Estimated by a model fitted to DFT

Q: What does estimated HSE06 give for the P_O–Zn_Ga pair in beta-Ga₂O₃ in C2/m, #12 (remark: shallow levels aren't counted)?
A: The transition level above valence band (+6/+4) is 1.19 eV.

Q: What does ML-HSE06 give for the O_C–Mnᵢ pair in 4H-SiC (remark: shallow levels aren't counted)?
A: The transition level above valence band (+2/+1) is 1.11 eV.

Task: estimate the surrogate HSE06 result for the Li_Al–N_O pair in rhombohedral AlLaO₃ in R3̄c, #167 (remark: shallow levels aren't counted).
Answer: transition level above valence band (+1/-1) 1.9 eV

Q: What does ML-HSE06 give for C on N's site next to Na on Al's site in wurtzite AlN in P63mc (remark: shallow levels aren't counted)?
A: The transition level above valence band (-1/-2) is 2.19 eV.

Q: What does surrogate HSE06 give for the Li_Hf–Mg_Hf pair in monoclinic HfO₂ in P2₁/c, #14 (remark: shallow levels aren't counted)?
A: The transition level above valence band (-3/-5) is 2.49 eV.

Task: estimate the ML-estimated HSE06 result for the As_O–Va_Si pair in α-quartz SiO₂ in P3₂21, #154 (remark: shallow levels aren't counted).
Answer: transition level above valence band (+2/+1) 1.72 eV

Task: estimate the ML-estimated HSE06 result for the N_O–Hᵢ pair in rutile TiO₂ (remark: shallow levels aren't counted).
Answer: transition level above valence band (+6/0) 1.49 eV

Q: What does estimated HSE06 give for the Ag_Zn–Mn_Zn pair in ZnGaInO₄ in P2/m, #10 (ordered alloy) (remark: shallow levels aren't counted)?
A: The transition level above valence band (0/-1) is 1.6 eV.

Q: What does ML-estimated HSE06 give for In on Sn's site next to In on Sn's site in rutile SnO2 in P42/mnm (remark: shallow levels aren't counted)?
A: The transition level above valence band (+1/0) is 0.13 eV.

Task: estimate the estimated HSE06 result for W on La's site next to interstitial O in hexagonal La2O3 in P-3m1 (remark: shallow levels aren't counted).
Answer: transition level above valence band (+3/+1) 1.57 eV

Task: estimate the ML-HSE06 result for the Al_O–Sb_Al pair in sapphire (Al₂O₃) (remark: shallow levels aren't counted).
Answer: transition level above valence band (+1/0) 5.2 eV

Q: What does ML-HSE06 give for Ba on Ga's site next to C on N's site in wurtzite GaN in P63mc (remark: shallow levels aren't counted)?
A: The transition level above valence band (0/-1) is 1.36 eV.